Estimates for ideal, clean interfaces

Calculations on Sc(0001) on TaSi2(11−21) (C40 structure) with ML-r²SCAN+rVV10 (remark: this method has passed no lab check, and failed one on pairs that react) yield an ideal work of separation of 3.9 J/m^2.
Calculations on Pd-terminated delafossite-structured PdCoO2 (0001) covered by Ni (111) with ML-r²SCAN+rVV10 (remark: this method has passed no lab check, and failed one on pairs that react) yield an ideal work of separation of 4.8 J/m^2.
Calculations on a film of cubic ZrRu (100) on tetragonal MnIr (112) with ML-r²SCAN+rVV10 yield an ideal work of separation of 4.6 J/m^2.
Calculations on R-3m NaErS2(10-14) on F-43m ZnS(110) with ML-r²SCAN+rVV10 yield an ideal work of separation of 0.7 J/m^2.
Calculations on a film of cubic PmPo (100) on cubic CrN (100) with ML-r²SCAN+rVV10 (remark: this method failed a lab check: work of separation) yield an ideal work of separation of 1.3 J/m^2.
With ML-r²SCAN+rVV10, we obtain for Fm-3m ScSe(100) on I4/mmm Y2BiO2(001) an ideal work of separation of 1.4 J/m^2.
Calculations on a film of cubic LaNi2 (110) on cubic YPd3 (110) with ML-r²SCAN+rVV10 yield an ideal work of separation of 3.2 J/m^2.
With ML-r²SCAN+rVV10, we obtain for a film of cubic BaMoO3 (110) on rhombohedral CaSnF6 (01-12) (remark: this method failed a lab check: work of separation) an ideal work of separation of 1.4 J/m^2.
Calculations on P63/mmc Ta2GaC(0001) on P63/mmc MnSb(10-10) with ML-r²SCAN+rVV10 yield an ideal work of separation of 3 J/m^2.
With ML-r²SCAN+rVV10, we obtain for Fm-3m Pd(111) on Fd-3m LuRh2(110) an ideal work of separation of 4.1 J/m^2.
With ML-r²SCAN+rVV10, we obtain for a film of CsCl-type TmTl (110) on orthorhombic Ni2Ge (001) an ideal work of separation of 3.5 J/m^2.
Calculations on a film of anti-ThCr2Si2-type Gd2BiO2 (001) on cubic PtSn2 (110) with ML-r²SCAN+rVV10 yield an ideal work of separation of 2 J/m^2.
Calculations on a film of fcc Au (110) on tetragonal Bi2O2Te (103) with ML-r²SCAN+rVV10 (remark: this method failed a lab check: work of separation) yield an ideal work of separation of 1.2 J/m^2.
Calculations on a film of tetragonal Cr5B3 (101) on tetragonal CuAl2 (110) with ML-r²SCAN+rVV10 yield an ideal work of separation of 4 J/m^2.
Calculations on Co(0001) on WSi2(110) (molybdenum disilicide structure) with ML-r²SCAN+rVV10 (remark: this method has passed no lab check, and failed one on pairs that react) yield an ideal work of separation of 4.3 J/m^2.
With ML-r²SCAN+rVV10, we obtain for a film of fcc Au (111) on tetragonal CaMoO4 (001) (remark: this method failed a lab check: work of separation) an ideal work of separation of 0.5 J/m^2.